These calculated values have been blurred a little, so none is exact.

For diffusion of interstitial Br in GaN (gallium(III) nitride) (P63mc, no. 186, wurtzite, q=-1), the migration energy (Em) for three-dimensional transport expected from approximate HSE is 1.8 eV.
Based on approximate r²SCAN, the migration energy (Em) for three-dimensional transport for Mo migration by the interstitial mechanism in SrTiO3 (I4/mcm, tetragonal, charge +6) (remark: In r2SCAN a form with the displaced host atom further from the guest, or the host further rearranged, lies up to 0.1 eV below the lowest compact form) is estimated at about 3.59 eV.
Modelling diffusion of interstitial Cu in Si2N2O (disilicon dinitride oxide) (Cmc21, no. 36, orthorhombic, q=0, unpaired electrons: 1) with approximate r²SCAN, one finds that the migration barrier along [0 0 1] is about 0.21 eV.
Approximate r²SCAN migration energy (Em) for three-dimensional transport for diffusion of interstitial B in Si (silicon) (Fd-3m, no. 227, diamond-cubic, q=+1): 1.24 eV.
Property: migration barrier along [0 0 1]; system: diffusion of interstitial Mo in HfSiO4 (hafnium orthosilicate) (I41/amd, no. 141, zircon-type, q=+2, unpaired electrons: 2); approximate r²SCAN value: 1.2 eV.
The approximate HSE prediction for the migration energy (Em) for three-dimensional transport of diffusion of interstitial Mn in Si (silicon) (Fd-3m, no. 227, diamond-cubic, q=+1, unpaired electrons: 4) is 0.59 eV.
The predicted migration barrier along [0 0 1] for Fe migration by the interstitial mechanism in HfSiO4 (I41/amd, zircon-type, charge 0, unpaired electrons: 2), using approximate r²SCAN, is 0.4 eV.
